# Learned estimates of DFT results for possibly hypothetical materials

Li2Cr2TiS6 [P-31m]
functional: ML-r2SCAN
frequency of the highest longitudinal optical (LO) mode at the Γ point: 391 cm^-1

monoclinic BiSc₃₁O₃₂(O₂)₁₆ [Cm, #8]
functional: ML-r2SCAN
frequency of the highest longitudinal optical (LO) mode at the Γ point: 904 cm^-1